Surrogate-model predictions

{"formula": "Y (0001)/tugarinovite-type MoO2 (−101) stack", "xc": "ML-estimated r2SCAN+rVV10", "remark": "this method has passed no lab check, and failed one on pairs that react", "interfacial work of separation [J m⁻²]": 3.74}
{"formula": "film of ZrSe3 (001) [P21/m] on LiTaO3 (11-20) [R3c]", "xc": "ML-estimated r2SCAN+rVV10", "interfacial work of separation [J m⁻²]": 0.33}
{"formula": "film of HfO2 (100) [Pca21] on K2S (110) [Fm-3m]", "xc": "ML-estimated r2SCAN+rVV10", "interfacial work of separation [J m⁻²]": 0.94}
{"formula": "film of YSi2 (001) [I41/amd] on Hf5Ge3 (10-10) [P63/mcm]", "xc": "ML-estimated r2SCAN+rVV10", "interfacial work of separation [J m⁻²]": 3.22}
{"formula": "P42/mnm IrO2(100) on I-42m Cu2HgSiTe4(001)", "xc": "ML-estimated r2SCAN+rVV10", "remark": "this method failed a lab check: work of separation", "interfacial work of separation [J m⁻²]": 1.39}
{"formula": "film of TiSi2 (001) [Cmcm] on TaC (100) [Fm-3m]", "xc": "ML-estimated r2SCAN+rVV10", "interfacial work of separation [J m⁻²]": 1.94}
{"formula": "film of Ti (10-10) [P63/mmc] on Sm (0001) [P63/mmc]", "xc": "ML-estimated r2SCAN+rVV10", "interfacial work of separation [J m⁻²]": 2.9}
{"formula": "film of PdCoO2 (01-15) [R-3m] on Ti5Al2C3 (0001) [R-3m]", "xc": "ML-estimated r2SCAN+rVV10", "interfacial work of separation [J m⁻²]": 5.09}
{"formula": "film of Ti3SiC2 (0001) [P63/mmc] on OsAl2 (101) [I4/mmm]", "xc": "ML-estimated r2SCAN+rVV10", "remark": "this method failed a lab check: work of separation", "interfacial work of separation [J m⁻²]": 3.83}
{"formula": "P42/mnm Ti2N(110) on P4/mmm PdHg(110)", "xc": "ML-estimated r2SCAN+rVV10", "interfacial work of separation [J m⁻²]": 3.24}
{"formula": "film of Cr2AlC (0001) [P63/mmc] on CrO2 (110) [P42/mnm]", "xc": "ML-estimated r2SCAN+rVV10", "interfacial work of separation [J m⁻²]": 3.01}
{"formula": "film of Rh (100) [Fm-3m] on LiRhO2 (0001) [R-3m]", "xc": "ML-estimated r2SCAN+rVV10", "remark": "this method failed a lab check: work of separation", "interfacial work of separation [J m⁻²]": 0.99}
{"formula": "film of LaAlO3 (10-14) [R-3c] on CuCl (110) [F-43m]", "xc": "ML-estimated r2SCAN+rVV10", "interfacial work of separation [J m⁻²]": 0.79}
{"formula": "film of SrPd5 (10-10) [P6/mmm] on HfW2 (100) [Fd-3m]", "xc": "ML-estimated r2SCAN+rVV10", "interfacial work of separation [J m⁻²]": 5.23}
{"formula": "film of TiAlN2 (001) [P4/mmm] [rock salt (100)] on PdAs2 (100) [Pa-3]", "xc": "ML-estimated r2SCAN+rVV10", "interfacial work of separation [J m⁻²]": 2.1}
{"formula": "film of Hf2Ge (101) [I4/mcm] on WB (001) [I41/amd]", "xc": "ML-estimated r2SCAN+rVV10", "interfacial work of separation [J m⁻²]": 3.63}